Estimated by a model fitted to DFT

estimated HSE06 run on 4H-SiC, Cu interstitial and N occupying one C site side by side finished: reaction energy gain for N_C(+1) + Cu_i(-1) → N_C–Cu_i(0) = 1.1 eV
ML-HSE06 run on monoclinic HfO2 (P21/c), B replacing a Hf atom next to N replacing an O atom (remark: shallow levels aren't counted) finished: ε(+2/-2) − E_V = 2.49 eV
surrogate HSE06 run on SiGe, ordered as zinc blende (the real alloy is random), Ga_Ge-N_Ge complex finished: binding energy, neutral complex from neutral partners = 0.9 eV
ML-HSE06 run on bulk hexagonal BN, Y substituting for B next to substitutional P on the N site finished: pair binding energy for a Fermi level at the valence band's top = 2.32 eV
ML-r2SCAN run on SnO2, 0 state of S interstitial, rutile finished: activation energy for migration = 0.71 eV
ML-estimated HSE06 run on sapphire (Al2O3), Ag on Al's site next to interstitial Fe finished: binding energy (Fermi level at mid-gap) = 1.45 eV
ML-predicted HSE06 run on beta-Si3N4 (P63/m), Ga on the Si site next to substitutional Sn on the Si sublattice finished: binding energy (positive if they attract) (between neutral defects) = 0.01 eV
surrogate HSE06 run on rhombohedral perovskite LaAlO3, F-on-O substitution with the Y-on-La substitution as its nearest neighbour (remark: shallow levels aren't counted) finished: +2/+1 level, VBM-referenced = 0 eV
ML-predicted HSE06 run on HfZrO4 (Pc), Li_Zr-Be_i complex, an ordered alloy finished: fixed-charge binding energy for Li_Zr(-1) + Be_i(+2) → Li_Zr–Be_i(+1) = 1.46 eV
estimated HSE06 run on monoclinic ZrO2, Mg_Zr-V_Zr pair finished: binding energy of the -6 complex = -1.08 eV
ML-r2SCAN run on GaAs (F-43m), -1 state of vacancy-assisted Ta on Ga sites (with V_Ga), zinc-blende finished: kinetic barrier to long-range diffusion = 2.03 eV
surrogate HSE06 run on hexagonal La2O3 (P-3m1), Lu at a site normally held by La as a nearest neighbour of one B atom in place of a host La atom (remark: shallow levels aren't counted) finished: transition level above valence band (-2/-3) = 5.14 eV